Estimates for ideal, clean interfaces

When the β′-TaRu (101)/trirutile MgTa2O6 (100) interface is calculated with surrogate r²SCAN+rVV10 (remark: this method failed a lab check: work of separation), the work of separation is 2.7 J/m².

When the C15 NdPt2 (100)/trigonal La2O2S (01-11) interface is calculated with surrogate r²SCAN+rVV10 (remark: this method failed a lab check: work of separation), the work of separation is 1.4 J/m².

We ran surrogate r²SCAN+rVV10 on the A15 Cr3Si (100)/trigonal Ni2In3 (0001) interface and found that its work of separation is 2.8 J/m².

We ran surrogate r²SCAN+rVV10 on the tetragonal Cr5B3 (001)/emplectite BiCuS2 (001) interface (remark: this method failed a lab check: work of separation) and found that its work of separation is 3.6 J/m².

We ran surrogate r²SCAN+rVV10 on the trigonal Sb2Te (0001)/hexagonal K3As (10-10) interface (remark: this method failed a lab check: work of separation) and found that its work of separation is 0.4 J/m².

We ran surrogate r²SCAN+rVV10 on the CrB-type TaB (010)/orthorhombic ScGe2 (021) interface and found that its work of separation is 4.1 J/m².

We ran surrogate r²SCAN+rVV10 on the tetragonal Nb3Si (110)/zinc-blende ZnTe (110) interface (remark: this method failed a lab check: work of separation) and found that its work of separation is 2.2 J/m².

When the orthorhombic Cu3Sn (001)/cubic YPd3 (110) interface is calculated with surrogate r²SCAN+rVV10, the work of separation is 2.8 J/m².

We ran surrogate r²SCAN+rVV10 on the L12 HfIr3 (100)/cubic YMg (100) interface and found that its work of separation is 4.8 J/m².

When the rhombohedral B6P (10-11)/orthorhombic Si2N2O (110) interface is calculated with surrogate r²SCAN+rVV10, the work of separation is 2.1 J/m².

We ran surrogate r²SCAN+rVV10 on Cu3Au(111) on BaO(110) (rock salt structure) (remark: this method failed a lab check: a work of adhesion's change between two substrates) and found that its work of separation is 1.1 J/m².

When the orthorhombic IrSi (011)/hexagonal Cd (0001) interface is calculated with surrogate r²SCAN+rVV10, the work of separation is 1.7 J/m².

When the C15 LuIr2 (110)/cubic Nb3Sn (110) interface is calculated with surrogate r²SCAN+rVV10, the work of separation is 6.8 J/m².

We ran surrogate r²SCAN+rVV10 on the trigonal Sb2Te (0001)/CsCl-type ThTe (110) interface and found that its work of separation is 1 J/m².

When the cubic Mo3Ga (100)/monoclinic Nb2Se (001) interface is calculated with surrogate r²SCAN+rVV10, the work of separation is 2.3 J/m².

When the fcc Th (100)/monoclinic MgV2O6 (001) interface is calculated with surrogate r²SCAN+rVV10 (remark: this method failed a lab check: work of separation), the work of separation is 3 J/m².

When the orthorhombic PdSi (111)/body-centered tetragonal In (101) interface is calculated with surrogate r²SCAN+rVV10, the work of separation is 1.8 J/m².

We ran surrogate r²SCAN+rVV10 on the orthorhombic Pd3S (111)/tetragonal Ti5Te4 (110) interface and found that its work of separation is 1.8 J/m².

When the hexagonal BaAg5 (11-21)/cubic CuCl (110) interface is calculated with surrogate r²SCAN+rVV10 (remark: this method failed a lab check: work of separation), the work of separation is 1.3 J/m².

When the cubic LuMg (110)/cubic TaC (100) interface is calculated with surrogate r²SCAN+rVV10, the work of separation is 2.8 J/m².

We ran surrogate r²SCAN+rVV10 on Cmcm HfTe5(010) on Fm-3m Fe3Al(111) and found that its work of separation is 1.9 J/m².

We ran surrogate r²SCAN+rVV10 on R-3m Bi(0001) on R-3m PtCoO2(0001) and found that its work of separation is 2.4 J/m².

We ran surrogate r²SCAN+rVV10 on the TiSi2 (001) [Fddd]/cubic InP (110) interface (remark: this method failed a lab check: work of separation) and found that its work of separation is 1.5 J/m².

When the tetragonal V8N (110)/L12 CuAu3 (110) interface is calculated with surrogate r²SCAN+rVV10, the work of separation is 4.4 J/m².

We ran surrogate r²SCAN+rVV10 on the tetragonal Mo5Si3 (101)/wurtzite-derived Zn2PN3 (100) interface (remark: this method failed a lab check: work of separation) and found that its work of separation is 2.3 J/m².

When the fcc Th (100)/α2-Ti3Al (0001) interface is calculated with surrogate r²SCAN+rVV10, the work of separation is 3 J/m².

When the rock-salt NdTe (100)/B2 TiTc (110) interface is calculated with surrogate r²SCAN+rVV10, the work of separation is 2.4 J/m².

We ran surrogate r²SCAN+rVV10 on the hexagonal InN (0001)B/orthorhombic CaSO4 (100) interface and found that its work of separation is 0.9 J/m².

When the hcp Tl (0001)/tetragonal Y2BiO2 (001) interface is calculated with surrogate r²SCAN+rVV10, the work of separation is 1.7 J/m².

We ran surrogate r²SCAN+rVV10 on Pm-3n Mo3Ga(110) on P63/mmc Co(0001) and found that its work of separation is 4.3 J/m².

When the A15 Cr3Si (110)/cubic InSb (100) interface is calculated with surrogate r²SCAN+rVV10 (remark: this method failed a lab check: work of separation), the work of separation is 3.2 J/m².

When the cubic V3Sb (110)/fcc Pt (111) interface is calculated with surrogate r²SCAN+rVV10, the work of separation is 6.3 J/m².